All results below come from a machine-learned surrogate that estimates what the named method would give; none is a calculation or measurement. Some random noise has been added.

Q: What is the estimated r²SCAN segregation energy for the C_Si substitutional defect at the plane of contact between Lu₅Si₃ (relaxed from COD 7222809) and Si(100) (remark: an idealized interface)? A: about -1.22 eV.
The estimated r2SCAN+rVV10 result for the interfacial work of separation (both surfaces relaxed, impurity retained by the one that binds it more strongly) of Y₂O₃(110) (bixbyite type) coated with Ir(001), with Cl impurities at 1.4e15 cm⁻² at the boundary (remark: this method failed a lab check: a work of adhesion's change between two substrates) is about 1.10 J m⁻².
Estimated r²SCAN predicts the interfacial dopant segregation energy for Ru at an interstitial site at the interface that Ge(100) forms with Y₃Si₅ (remark: an idealized interface) to be -3.52 eV.
Going by estimated r²SCAN, the segregation energy (final minus initial energy as the dopant leaves the semiconductor interior for the best interface site) for a single O interstitial at the junction of Ca₅Ge₃ (relaxed from COD 1525750) and SiGe(100) (remark: an idealized interface) should be -2.0 eV.
